BaCaSi3O9 (P4122), O vacancy, in the growth that favours it most by ML-r2SCAN with HSE06 band edges (remark: further charges may be stable) -> formation energy (E$_F$ = E$_g$/2) 0.7 eV
Ge$_3$WO$_6$ (R3) by ML-HSE06 -> static dielectric constant 15
BiIn$_2$O$_3$F$_3$ (P2/c) by ML-r²SCAN -> formation energy from the elements -2.2 eV/atom
R-3c Zr3O(0001) on P-6m2 WC(10-11) by ML-r2SCAN+rVV10 (remark: this method failed a lab check) -> interface separation energy 4.9 J/m^2
Li$_4$Al$_2$InBiS$_8$ (I$\bar{4}$2m), Mg substitutional on Al (Mg$_{\mathrm{Al}}$) by ML-r2SCAN with HSE06 band edges (remark: further charges may be stable) -> (0/1−) level relative to the valence band maximum 0.5 eV
Zn$_3$CdSn$_4$As$_4$P$_4$ (P$\bar{1}$) by ML-r2SCAN+rVV10 (remark: without LO-TO splitting) -> ω$_{max}$(Γ) 341 cm-1
non-crystalline Hf$_{0.86}$La$_{0.09}$Al$_{0.05}$O$_{1.93}$ by ML-r2SCAN with HSE06's shift (remark: a learned potential made the glass; this method failed a lab check) -> estimated Tauc-plot optical bandgap 5.5 eV
LuAgSb2 (P4/nmm) by ML-r²SCAN -> shear modulus 29 GPa
TlAgZrTe3 (P21/m), (11-1) surface by ML-r2SCAN+rVV10 -> ionization potential 4.6 eV
Zr$_3$In/Si(111) Schottky contact, with Zn segregation by ML-r²SCAN -> specific interfacial energy -0.3 J/m^2
non-crystalline Co$_{15}$Si$_{40}$W$_{45}$ by ML-r²SCAN (remark: a learned potential made the glass) -> material density 12.3 g/cc
Cu (Fm$\bar{3}$m), (311) surface plane by ML-r2SCAN+rVV10 -> work function Φ 4.6 eV